{"compound": "tetragonal CuBSe2(101) on trigonal BaMg2Sb2(0001)", "method": "ML-r2SCAN+rVV10", "interface dipole barrier [eV]": 0.80}